Properties predicted by machine learning for possibly hypothetical materials (not simulated directly).

When a film of monoclinic As2Te3 (100) on trigonal Te (10-10) is calculated with ML-r²SCAN+rVV10, the interface dipole Δ is -0.05 eV.
We ran ML-r²SCAN+rVV10 on SnMnBa2Se5 (Cmc2_1) and found that its Fermi-level density of states is 0.119 per eV per atom.
We ran ML-r2SCAN on ScMgSr (P-62m) and found that its imaginary dielectric function ε2 (interband only) at 3 eV is 5.85.
When Ca2NiSb (R3m) is calculated with ML-r²SCAN+rVV10, the C33 is 40 GPa.